{"compound": "Tl3CaPu2Te6", "space_group": "C2/m", "method": "ML-r2SCAN+rVV10", "predicted electronic band gap [eV]": 0.00}
{"compound": "NaHoS2", "space_group": "R-3m", "method": "ML-r2SCAN and r2SCAN+rVV10", "static relative permittivity": 12.2}
{"compound": "a-HfO2 with a Mo3Ba overlayer, interfacial oxygen 4.5 nm⁻²", "method": "ML-DFT (r2SCAN)", "remark": "a learned potential made the glass; this method failed a lab check", "effective workfunction Φ_eff [eV]": 3.35}
{"compound": "Nb4C3Sb2", "space_group": "R-3m", "method": "ML-r2SCAN, quasi-harmonic to first order", "r²SCAN orientation-averaged coefficient of linear thermal expansion at 300 K [×10⁻⁶ K⁻¹]": 8.9}